Approximate values from a learned model for materials that may not exist (not calculations).

ML-HSE06 run on AsCuO5Zn (001) (space group Pnnm, no. 58), from the bulk band edges finished: ionization potential = 8.24 eV
ML-HSE06 run on LaMoN3 (space group R3c, no. 161) finished: electronic permittivity = 10.3
ML-r²SCAN+rVV10 run on glassy PbTeSe (atomic ratio Pb:Te:Se = 28:26:46) (remark: a learned potential made the glass) finished: Young's modulus = 21.0 GPa
ML-r²SCAN run on SrCdZn3Se5 (space group P213), neutral Cd vacancy, Cd-rich finished: defect formation energy = 3.09 eV
ML-RPBE run on CHf (100) (space group Fm-3m, no. 225) finished: adsorption energy of CO by RPBE = -0.97 eV
ML-r²SCAN+rVV10 run on MgAg(100) grown on Rh(111) (remark: this method failed a lab check) finished: work of separation = 3.17 J/m²
ML-r²SCAN run on Al3V on amorphous HfO2 (remark: a learned potential made the glass) finished: unrelaxed work of separation = 1.88 J/m²
ML-r²SCAN run on TiTa2P3 (space group P63/mmc) finished: bulk modulus = 185 GPa
ML-r²SCAN run on ScTi4CrPdRu (space group F-43m) finished: energy of formation = -0.32 eV per atom
ML-r²SCAN run on Rh2Sb on ZnSe(001) finished: interface energy = 0.92 J/m²
ML-r²SCAN run on glassy PtSiH (atomic ratio Pt:Si:H = 47:14:39, mass density 2.080 g cm⁻³) (remark: a learned potential made the glass) finished: static dielectric constant = 14.7
an ML model of the study of adsorption in HSE06 (starting from r²SCAN's structures) run on GaAs (space group F-43c), (331) surface finished: adsorption energy of S by HSE06 = -0.01 eV
ML-r²SCAN run on Pt, dilute Al solute finished: heat of solution from its element = -2.96 eV
ML-r²SCAN run on LuPb2 (space group Amm2, no. 38) finished: energy of formation = -0.32 eV per atom
ML-r²SCAN run on C4GaTi6 (130) (space group Cmcm, no. 63) finished: work function = 4.06 eV
ML-r²SCAN+rVV10 run on Pa2PS10 (space group P21212), (010) surface, from the bulk band edges finished: ionization potential = 5.93 eV